Estimates, from a fitted model

Table. ML-estimated bulk modulus B [GPa].
AgCaMg2F7 = 79
Ti3Al1.07Ga0.03C1.8 = 159
LaH1.26F1.74 = 68
NaNb(SiO3)2 = 105
La0.57Ce0.43Ir2P2 = 170
Al4EuIrSn2 = 84
LiBiCl4 = 25.2
SmYPt3O9 = 197
MgGa6Te7Se3 = 36.6
PPd = 136
Hf3Si = 135
Ba3(PS4)2 = 37.3
Ba0.15Sr1.85CaLa2Cu2O8 = 111
Mo2.1Ti0.9Al1.1C1.8 = 206
chromium selenide bromide (space group Pmmn) = 18.1
Pd3S7 = 38.8
RbNaTbSbO5 = 78
PtCo2 (space group Fm-3m) = 216
Ca(FeP3)4 = 148
Ti2Al = 110
Ta0.57W0.43B = 332
Co2O3 = 236
CdPt0.94Pd0.06F6 = 28.5
CaSn0.75Au2.25 = 82
Be(AlH4)2 = 14.5
Na0.922Li0.08Al1.024Si1.979O6 = 136
Re0.04Mo0.96B2 = 300
Rh0.33Os0.67 = 346
As2BaO6 = 91
LaMn0.12Ga0.88O3 (space group Pnma) = 169
NaMgCo2F7 = 77
Al2Ge = 71